## La2SiO4Te (R3m)
ML-r2SCAN shifted to the HSE06 gap results
birefringence at 589 nm: 0.056

## CaAu$_{2}$Nb$_{2}$In (P$\bar{3}$m1, trigonal)
ML-DFT-r2SCAN results
interband ε2 (1 eV): 29.7

## Y$_{3}$V$_{12}$GaO$_{36}$ (P2$_{1}$/m, monoclinic), absolute temperature 300 K
ML-DFT-r2SCAN results
lattice thermal conductivity: 1.57 W/(m K)

## SmAg2Zn3 intermetallic (P6/mmm, hexagonal)
ML-DFT-r2SCAN results
transverse sound speed: 2.21 km/s

## CuTiTeO$_{6}$ (C2/c, monoclinic)
ML-r2SCAN shifted to the HSE06 gap results
birefringence at long wavelengths: 0.162

## SrCo(SO4)2 (C2/m)
ML-r2SCAN+U results
predicted least direct gap: 3.72 eV

## MgAgAu (I4/m, tetragonal)
ML-DFT-r2SCAN results
predicted band gap with spin-orbit coupling: 0.00 eV

## SmNb$_{2}$Si$_{2}$ (I4/mmm, tetragonal)
ML-DFT-r2SCAN results
elastic constant (C12): 149 GPa

## K$_{2}$HfSi$_{2}$O$_{7}$ (P$\bar{1}$, triclinic)
ML-DFT-r2SCAN results
vibrational free energy (100 K): 75.9 meV/atom

## YPd12 (I4/mmm)
ML-DFT-r2SCAN results
interband ε2 (0.5 eV): 111

## Fe$_{2}$H$_{2}$N$_{8}$O$_{3}$Ru (C2/c, monoclinic)
ML-r2SCAN+rVV10 results
vibrational free energy (298 K): 100 meV/atom

## Bi(0001) coating on CaCO$_{3}$(10$\bar{1}$4) (calcite structure)
ML-r2SCAN+rVV10 results
remark: this method failed a lab check
work of adhesion (at most twice the metal's surface energy): 0.274 J/m²